1. Sn4Zn9As6Se19S3 (space group R3), Zn vacancy (V_Zn): ML-DFT-HSE06 (remark: further charges may be stable) acceptor level (0/−1) above E_v 0.50 eV
2. AgAl7Be4Na2Se16 (space group Pmn2_1): ML-DFT-r2SCAN G 24.6 GPa
3. Sc-Bi-Pd compound Sc8Bi3Pd3 (space group I-43d): ML-DFT-r2SCAN bare plasma frequency ω_pl 1.23 eV
4. amorphous tin tungsten indium oxide (W/(Sn+W+In) = 0.32, In/(Sn+W+In) = 0.31): ML-DFT-r2SCAN (remark: a learned potential made the glass) static relative permittivity ε_r 14.0
5. Al2O3 covered by Mn3Zn: ML-DFT-r2SCAN (remark: a learned potential made the glass) unrelaxed W_sep 1.11 J m-2
6. K(100) [Im-3m]/Ti3Al(0001) [P6_3/mmc]: ML-r²SCAN+rVV10 (remark: this method failed a lab check) W_sep 0.95 J m-2
7. magnesium cadmium selenide MgCdSe2 (space group P-4m2), (113) surface plane: ML-r²SCAN+rVV10 γ_surf 0.64 J m-2
8. Sr2Ca2CrSiPt2 (space group Amm2): ML-DFT-r2SCAN estimated energy band gap 0.00 eV
9. Tl5Sb6Te12(101) (space group Fddd): ML-r²SCAN+rVV10 WF 4.63 eV
10. TiNb4S4 (space group R-3m): ML-DFT-r2SCAN G 67 GPa
11. glassy In25.2Ga11.4Te2.8O60.6: ML-r²SCAN with HSE06's shift (remark: a learned potential made the glass; this method failed a lab check) estimated band gap energy by the Tauc method 2.42 eV
12. Mo2H5VN2O2S (space group P21/c): ML-r²SCAN+rVV10 heat of formation -0.97 eV/atom
13. Cd(0001)/monolayer Bi2Se3 junction: ML-r²SCAN+rVV10 with HSE06 band edges (remark: this method failed a lab check) Schottky barrier to the conduction band -0.87 eV
14. glassy La19Ta15O66: ML-r²SCAN+rVV10 (remark: a learned potential made the glass) mass density (ρ) 7.15 g cm⁻³
15. non-crystalline CoBiMoSi (atomic ratio Co:Bi:Mo:Si = 61:8:2:29): ML-DFT-r2SCAN (remark: a learned potential made the glass) mass density (ρ) 8.13 g cm⁻³
16. GaAsP (75% P)/HgZnSe (12.5% Hg), coherently strained to (001)-oriented Si0.875Sn0.125: ML-HSE06 + SOC (remark: this method failed a lab check) electron barrier from GaAs0.25P0.75 into Hg0.125Zn0.875Se -0.30 eV
17. film of InBi on InGaAs2(001): ML-r²SCAN with HSE06 band edges (remark: this method failed a lab check) Schottky barrier to the conduction band 0.07 eV
18. glassy InGeAsS (atomic ratio In:Ge:As:S = 43:26:8:23): ML-r²SCAN with HSE06's shift (remark: a learned potential made the glass; this method failed a lab check) estimated band gap energy by the Tauc method 0.39 eV
19. TaAl5Ga2O13 (space group C222): ML-DFT-r2SCAN estimated energy band gap 4.23 eV
20. Sn2In3Cu3Pt2Y5 (space group C2), neutral Cu vacancy (V_Cu), Cu-rich: ML-r²SCAN+rVV10 formation enthalpy 0.97 eV
21. francium sodium sulfide FrNaS (space group P4/nmm): ML-r²SCAN and r²SCAN+rVV10 low-frequency dielectric constant 9.0
22. VSb2Se4 (space group C2/m), at 300 K: ML-r²SCAN+rVV10 lattice thermal conductivity without isotope scattering 2.05 W/m-K
23. magnesium ruthenium oxide Mg6RuO8 (space group Fm-3m): ML-DFT-HSE06 estimated energy band gap 2.11 eV
24. β-Al0.75In0.5Ga0.75O3/β-(In0.25Ga0.75)2O3, coherently strained to (010)-oriented β-In0.5Ga1.5O3: an ML model of a dielectric-dependent hybrid + SOC (remark: this method failed a lab check) hole barrier from β-Al0.75In0.5Ga0.75O3 into β-In0.5Ga1.5O3 0.00 eV
25. scandium iron platinum boride Sc2FePt5B2 (space group P4/mbm), (110) surface plane: ML-RPBE ΔE_H (RPBE) -0.51 eV
26. glassy Hf31.1In2.7O66.2: ML-r²SCAN+rVV10 (remark: a learned potential made the glass) formation energy per atom -3.60 eV/atom
27. scandium indium telluride Sc10In3Te3 (space group P-62m), (11-20) surface plane: ML-DFT-r2SCAN WF 3.76 eV
28. Rh(001) coating on LaOBr(001): ML-r²SCAN+rVV10 with HSE06 band edges Schottky barrier to the conduction band 1.69 eV
29. portlandite (CaO2H2): ML-r²SCAN+rVV10 (remark: without LO-TO splitting) top zone-centre optical mode 3775 cm-1
30. AuCo5Ga2MgY(110) (space group F-43m): ML-DFT-r2SCAN γ_surf 1.42 J m-2
31. potassium aluminum selenide KAlSe2 (space group I4/mcm): ML-DFT-r2SCAN G 17.5 GPa
32. AlN(10-10) [P6_3mc] contacted by TiSi2(111) [Fddd]: ML-r²SCAN+rVV10 with HSE06 band edges (remark: this method failed a lab check) Schottky barrier to the conduction band 2.41 eV